Approximate values from a learned model for possibly hypothetical materials.

With ML-HSE06 + spin-orbit coupling, we obtain for the junction between AlSb and In0.8125Ga0.1875As, strained to Zn0.625Cd0.375Se (001) an estimated energy gap of AlSb of 0.95 eV.